In place of calculations or measurements, all entries below give a machine-learned model's estimate of what the named method would yield. Some random noise has been added.

ML-HSE06 predicts the pair stabilization energy (energy saved by combining two neutral defects into a neutral complex) for interstitial Cu and N occupying one O site in adjacent positions in the bixbyite Sc2O3 lattice to be 3.7 eV.
This section concerns substitutional P on the O site and the Ta-on-Hf substitution side by side in HfZrO4, whose binding energy (neutral pair relative to its separate neutral parts, positive if bound) in ML-HSE06 is 2.29 eV.
Density functional theory with ML-HSE06 puts the trapping energy (energy released when the neutral cluster binds one more neutral interstitial) for interstitial F added to the dopant-decorated vacancy AlV in germanium at 2.3 eV.
With the ML-r2SCAN functional, the interfacial dopant segregation energy for an interstitial O atom in the interfacial region of BaSi6/Si(001) (remark: an idealized interface) works out to about -1.9 eV.
For reference, the ML-HSE06 binding energy (drop in energy from two distant neutral defects to one neutral pair) for the S-on-O substitution and the Sc interstitial on neighbouring sites in Y2O3 (Ia-3) is 0.5 eV.
The ML-HSE06 number for the total cluster binding energy of the dopant-decorated vacancy AsBe3V in silicon (remark: all defects neutral) is about 6.37 eV.
